Calculated results with some random noise added

A vacancy–O defect pair (V_S–O_S) in 2H-WS2 [P6_3/mmc, No. 194] was studied in approximate HSE06 hybrid DFT, where its binding energy for O_S^0 + V_S^0 -> (O_S–V_S)^0 (positive means attraction) equals -0.29 eV.
Within approximate HSE06 hybrid DFT, a vacancy–Ag defect pair (V_S–Ag_Zn) in zinc-blende ZnS is found to have a binding energy for neutral pair from neutral constituents (positive means attraction) of 1.52 eV.